Surrogate-model predictions

[surrogate r2SCAN+rVV10] bcc Na (110)/cubic YB12 (100): work of separation = 1.37 J/m²
[surrogate r2SCAN+rVV10] Pbcn Mo2C(010) on Fd-3m LaRu2(111): work of separation = 3.71 J/m²
[surrogate r2SCAN+rVV10] I4/mmm NbGa3(101) on P63/mmc MoSe2(0001) (remark: this method failed a lab check: work of separation): work of separation = 0.52 J/m²
[surrogate r2SCAN+rVV10] Pb(111) on TiO2-ended SrTiO3(001) (cubic perovskite structure) (remark: this method failed a lab check: a work of adhesion's change between two substrates): work of separation = 0.56 J/m²
[surrogate r2SCAN+rVV10] tetragonal FeNi (100)/cubic TmAu (110): work of separation = 3.56 J/m²
[surrogate r2SCAN+rVV10] bcc Li (110)/tetragonal CaMoO4 (112) (remark: this method failed a lab check: work of separation): work of separation = 1.52 J/m²
[surrogate r2SCAN+rVV10] P-6m2 LiPd(10-11) on Fddd RuGa2(010) (remark: this method failed a lab check: work of separation): work of separation = 2.64 J/m²
[surrogate r2SCAN+rVV10] Ce (001) coating on rock salt-type TaC (001) (remark: this method has passed no lab check, and failed one on pairs that react): work of separation = 2.43 J/m²